ML-r²SCAN predicts that Cr2AuSn in I4/mmm has a Re(ε) at 633 nm of 5.2.

ML-r²SCAN gives Hf5VSb2 in I4/mcm an E_coh with spin-orbit coupling of 5.40 eV per atom.